Surrogate-model predictions

Im$\bar{3}$m Nb(110)/Pmmn Cu$_{3}$Al(100) stack
functional: surrogate r2SCAN+rVV10
work of separation: 3.83 J/m²

P6$_{3}$/mmc Ti(0001)/Fm$\bar{3}$m K$_{2}$SiF$_{6}$(111) stack
functional: surrogate r2SCAN+rVV10
remark: this method failed a lab check: work of separation
work of separation: 0.44 J/m²